Values estimated by a neural network for materials that may not exist (not first-principles results):

At the ML-r²SCAN+rVV10 level, Rb₃Ta₂RhS₁₁ (space group Cc) shows a predicted derivative of the band gap with respect to ln V of 0.43 eV. According to ML-r²SCAN+rVV10, Y2TeSeS (space group C2/m) has a predicted derivative of the band gap with respect to ln V of 3.14 eV. According to ML-r2SCAN, Ba₃CaSiBi₂O₁₁ (space group P2₁) has a predicted derivative of the band gap with respect to ln V of -4.27 eV. At the ML-r²SCAN+rVV10 level, P₂OS₂ (space group P-1) shows a predicted derivative of the band gap with respect to ln V of 1.83 eV. According to ML-r²SCAN+rVV10, Fr2Sc6Sb2Te7 (space group C2/m) has a predicted derivative of the band gap with respect to ln V of 2.30 eV. At the ML-r²SCAN+U level, Sr₅Mn₃O₁₂F (space group P6₃/m) shows a predicted derivative of the band gap with respect to ln V of -0.39 eV. According to ML-r²SCAN+U, MgBi₂Te₂O₁₀ (space group P-1) has a predicted derivative of the band gap with respect to ln V of -2.27 eV. At the ML-r2SCAN level, GeSnS4 (space group Cmmm) shows a predicted derivative of the band gap with respect to ln V of 0.25 eV. At the ML-r²SCAN+U level, Zn2(SbO4)(OH) (space group Pnnm) shows a predicted derivative of the band gap with respect to ln V of -0.58 eV. At the ML-r2SCAN level, EuTaO4 (space group C2/c) shows a predicted derivative of the band gap with respect to ln V of -1.57 eV. At the ML-r²SCAN+U level, CsMn₄O₈ (space group C2/m) shows a predicted derivative of the band gap with respect to ln V of 0.79 eV. At the ML-r²SCAN+rVV10 level, Ba₂MgHfS₅ (space group Cmc2₁) shows a predicted derivative of the band gap with respect to ln V of 3.09 eV. According to ML-r²SCAN+rVV10, Tl2GeS3 (space group P-1) has a predicted derivative of the band gap with respect to ln V of 2.97 eV. According to ML-r²SCAN+rVV10, Tl2HgGeTe4 (space group I-42m) has a predicted derivative of the band gap with respect to ln V of 4.89 eV. According to ML-r2SCAN, NaTl₂AsF₆ (space group Fm-3m) has a predicted derivative of the band gap with respect to ln V of 0.53 eV. According to ML-r²SCAN+U, Ba₄Mn₃O₁₀ (space group Pbca) has a predicted derivative of the band gap with respect to ln V of -1.46 eV. At the ML-r²SCAN+U level, Sr₃CoAl₄O₁₀ (space group Pca2₁) shows a predicted derivative of the band gap with respect to ln V of -1.58 eV. At the ML-r2SCAN level, Ba3V2S2(PS4)4 (space group P-1) shows a predicted derivative of the band gap with respect to ln V of 0.47 eV. At the ML-r2SCAN level, ordered MgGeAs₁.₅P₀.₅ (space group P1) shows a predicted derivative of the band gap with respect to ln V of -4.78 eV. At the ML-r²SCAN+U level, Tl₃MoF₇ (space group P4/mbm) shows a predicted derivative of the band gap with respect to ln V of 1.40 eV. According to ML-r²SCAN+U, CaNiO₂F₆ (space group P2/c) has a predicted derivative of the band gap with respect to ln V of 0.05 eV. At the ML-r²SCAN+U level, Hg₂W₃O₈ (space group C2/m) shows a predicted derivative of the band gap with respect to ln V of 2.51 eV. At the ML-r2SCAN level, KErO₂ (space group C2/c) (remark: 4f levels left out) shows a predicted derivative of the band gap with respect to ln V of -4.74 eV. At the ML-r²SCAN+U level, CuNb₂Te₂O₁₀ (space group P-1) shows a predicted derivative of the band gap with respect to ln V of 0.53 eV.